Machine-learning estimates, not calculations

## Au (111) in contact with tugarinovite-type MoO2 (100)
ML-r2SCAN+rVV10 results
remark: this method has passed no lab check, and failed one on pairs that react
work of separation: 1.07 J/m²

## hexagonal HfB2 (0001) on top of cubic LaPt2 (110)
ML-r2SCAN+rVV10 results
work of separation: 4.48 J/m²

## P-3m1 Co2AlSi2(0001) on Fm-3m KF(100)
ML-r2SCAN+rVV10 results
remark: this method failed a lab check: work of separation
work of separation: 0.41 J/m²

## Rh (111) in contact with δ-MoN-type MoN (10−10)
ML-r2SCAN+rVV10 results
remark: this method has passed no lab check, and failed one on pairs that react
work of separation: 3.41 J/m²

## monoclinic Ni3Sn4 (001) on top of rhombohedral AgScO2 (01-12)
ML-r2SCAN+rVV10 results
remark: this method failed a lab check: work of separation
work of separation: 1 J/m²

## cubic Ta (110) on top of tetragonal NbP (103)
ML-r2SCAN+rVV10 results
work of separation: 4.46 J/m²

## tetragonal NdOBr (001) on top of cubic CaSe (100)
ML-r2SCAN+rVV10 results
work of separation: 0.51 J/m²

## orthorhombic Cu3AsS4 (010) on top of cubic KF (100)
ML-r2SCAN+rVV10 results
work of separation: 0.22 J/m²